Surrogate-model predictions

estimated hybrid DFT (HSE06) run on HfZrO₄ (HZO) (Pc), nearest-neighbor Cᵢ–La_Hf pair, an ordered alloy (remark: shallow levels aren't counted) finished: transition level above valence band (-1/-3) = 3.85 eV
ML-estimated hybrid DFT (HSE06) run on ferroelectric orthorhombic hafnium dioxide, nearest-neighbor O_Hf–Li_Hf pair (remark: shallow levels aren't counted) finished: transition level above valence band (-7/-8) = 5.73 eV
ML-predicted hybrid DFT (HSE06) run on Si₂N₂O (disilicon dinitride oxide) (Cmc2₁), nearest-neighbor C_N–As_O pair (remark: shallow levels aren't counted) finished: transition level above valence band (+2/+1) = 0.77 eV
ML-predicted hybrid DFT (HSE06) run on cubic diamond (carbon), nearest-neighbor P_C–Bi_C pair (remark: shallow levels aren't counted) finished: transition level above valence band (+2/+1) = 1.92 eV